Surrogate-model predictions for real and hypothetical materials.

With ML-r2SCAN+U, we obtain for SrBiCr2O8 [F222] a glass limit of κ_lat of 0.9 W/m·K.